Predictions of a model fitted to DFT.

When the ScCu/In2AsP(001) metal-semiconductor junction is calculated with ML-DFT (r2SCAN), the interface energy is -1.19 J/m².
We ran ML-DFT (r2SCAN) on NbN on 3C-SiC(110) and found that its interface energy is 0.75 J/m².
When melt-quenched amorphous W56Si26Cu18 is calculated with ML-DFT (r2SCAN) (remark: a learned potential made the glass), the density is 13.98 g/cm³.
When a (110)-oriented surface of cubic IrAl [Pm-3m, cubic] is calculated with ML-RPBE, the adsorption energy of CO by RPBE is -1.81 eV.
When a neutral selenium vacancy (VSe) in monoclinic AgCrP2Se6 [C2, monoclinic] (in the selenium-rich limit) is calculated with ML-r2SCAN+rVV10, the defect formation energy is 1.05 eV.
We ran ML-r2SCAN+rVV10 on monoclinic Sr3V2IrO8 [C2/m, monoclinic] and found that its energy of formation is -2.66 eV per atom.
We ran ML-DFT (r2SCAN) on a neutral tantalum vacancy (VTa) in tetragonal Ta7B2 [I-4m2, tetragonal] (in the tantalum-rich limit) and found that its defect formation energy is 3.07 eV.
We ran ML-r2SCAN with HSE06 band edges on a hafnium-on-gadolinium antisite defect (Hf_Gd) in monoclinic Gd6HfO8(VO4)2 [C2, monoclinic] (growth conditions giving the lowest defect formation energy) (remark: further charges may be stable) and found that its formation energy with Fermi level in mid gap is -0.71 eV.
When BN(0001) (P6_3/mmc)/InPS4(100) (I-4) is calculated with ML-r2SCAN+rVV10 with HSE06 band edges, the valence offset (film less substrate) is 0.79 eV.
We ran ML-r2SCAN+rVV10 with HSE06 band edges on Pnma SrZrO3(001) on P63/mmc MoTe2(0001) and found that its valence offset (film less substrate) is -1.95 eV.
We ran ML-r2SCAN+rVV10 with HSE06 band edges on NiSb(10-10) (P6_3/mmc) on Cu2HgSiS4(010) (Pmn2_1) (remark: this method failed a lab check) and found that its electron barrier is 0.60 eV.
When Na2In2SnSe6 [P21/c] is calculated with ML-DFT (r2SCAN), the electronic permittivity is 6.07.
When triclinic Ba9Ca3Zr2Bi6O31 [P1, triclinic] is calculated with ML-DFT (r2SCAN), the static permittivity is 24.5.
When amorphous SiO2/HfO2 with a dipole layer of Sc oxide is calculated with ML-DFT (r2SCAN) (remark: a learned potential made the glass; this method failed a lab check; the HfO2 is largely crystalline), the threshold shift is -0.118 V.
When monoclinic Ac4AsSe3 [Cm, monoclinic] is calculated with ML-DFT (r2SCAN), the estimated band gap is 0.00 eV.
We ran ML-r2SCAN+rVV10 on a stack of two PdS2 monolayers (remark: this method failed a lab check) and found that its work of separation is 0.400 J/m².